At the ML-r2SCAN+rVV10 shifted to the HSE06 gap level, H7C17N4OF7 (space group P-1) shows a birefringence at 589 nm of 0.69. According to ML-r2SCAN meta-GGA, MoCr2YGa (space group P4/mmm) has a cohesive energy (E_coh) of 3.96 eV/atom.